Approximate values: calculated results with some random noise added.

When a B–Al defect pair (B_{Mg}–Al_{Mg}) in B1 MgO (remark: Al_Mg–B_Mg(-1) has rearranged away from the named sites; Al_Mg–B_Mg can rearrange into a lower defect) is treated with approximate PBE0, the metastable (0/−1) thermodynamic transition level above the valence band edge is about 6.18 eV.
As for a BaAu2P4(001)/cubic lanthanum aluminate (110) heterostructure, the ΔE_c (film relative to the substrate) with approximate r2SCAN+rVV10 with HSE06 band edges comes out at about -1.9 eV.
The approximate DFT-HSE06 functional places the E_b (> 0 is attractive) for neutral defects for Fe on Ga's site next to interstitial H in wurtzite GaN (P63mc) at about 1.78 eV.
The approximate PBE0 data give the (+1/0) thermodynamic transition level above the valence band edge for a vacancy–Li defect pair (V_{O}–Li_{Ga}) in monoclinic Ga2O3 as 1.45 eV.
This section concerns tantalum(110)/silica(001) (α-cristobalite structure), whose Schottky barrier Φ_n in approximate r2SCAN+rVV10 with HSE06 band edges is 3.04 eV.
Property: ΔE_v (film relative to the substrate); system: a titanium dioxide (112) [I41/amd]/TiP2S6(100) heterostructure; approximate r2SCAN+rVV10 with HSE06 band edges value: -2.1 eV.
Result for a Σ3(112) grain boundary in copper with oxygen segregated to interstitial site 3, in a 2-fold cell, approximate r2SCAN (VASP, on a learned potential's structure, cutoff ev: 450, mesh ang: 40) level, E_seg per defect: -1.05 eV.
The approximate DFT-HSE06 value of the metastable (−1/−2) thermodynamic transition level below the conduction band edge for Ge on Zr's site next to Sr on Zr's site in monoclinic ZrO2 (P21/c) is 4.76 eV.
At the approximate r2SCAN+rVV10 with HSE06 band edges level, the ΔE_c (top layer relative to the bottom layer) for a bilayer with In2Se3-oct on top of germanium monosulfide (remark: unreliable, as it has next to no gap) is about -2.2 eV.
Note on a vacancy–Si defect pair (V_{Ga}–Si_{Ga}) in β-Ga2O3 (remark: Si_Ga–v_Ga can rearrange into a lower defect): metastable (−1/−2) thermodynamic transition level above the valence band edge with approximate DFT-r2SCAN is 1.19 eV.
The short answer is that the approximate DFT-r2SCAN minimum segregation energy for Cu alloyed with Sr (T = 700 K) is -2.43 eV.
The predicted site-energy difference ΔE (In0.25Ga0.75N interior − GaN interior) for an interstitial fluorine atom at the interface of In0.25Ga0.75N grown on (0001)-oriented GaN (2.85×10¹⁴ per cm²), using approximate DFT-r2SCAN, is -0.7 eV.
For a system consisting of sample 15 of Si0.5Ge0.5 contacted by amorphous Ti0.50(Si,Ge)0.50 with the Si atom at site 1 of plane 1 (adjacent to 3 Ge and 1 Si) replaced by As, the approximate HSE06+SOC ΔE_seg (bulk reference) is about -0.9 eV.
Property: ΔE_c (film relative to the substrate); system: a titanium dioxide (112) [I41/amd]/InGaP2(112) [zincblende (110)] heterostructure; approximate r2SCAN+rVV10 with HSE06 band edges value: -0.36 eV.
